Machine-learning estimates, not calculations

m-HfO₂, Mn–Cr complex (Mnᵢ–Crᵢ) by ML-hybrid DFT (HSE06) => E_bind (energy cost of separating the pair) for Crᵢ (q = +3) + Mnᵢ (q = +3) ⇌ (Crᵢ-Mnᵢ) (q = +6) -1.42 eV
4H-SiC (P63mc), Si on C's site next to a vacancy of C by surrogate hybrid DFT (HSE06) => E_bind (energy cost of separating the pair) for neutral pair from neutral constituents 1.21 eV